Rough figures, taken from calculations and perturbed at random

formula  system  functional  remark  result
zinc-blende BN  P interstitial migration, 1+ charge state  approximate HSE  At the highest saddle the closed shell isn't the lowest electronic state  three-dimensional migration energy 4.04 eV
hexagonal La₂O₃  Ni interstitial migration, neutral charge state  approximate HSE  -  Em in the (0 0 1) plane 0.79 eV